ML-r2SCAN meta-GGA predicts that Hf2Si in contact with AlP(001) has an interfacial energy of 0.8 J/m².

ML-r2SCAN meta-GGA predicts that cubic MgIrBi (F-43m) has a Drude plasma energy ħΩ_p of 5.8 eV.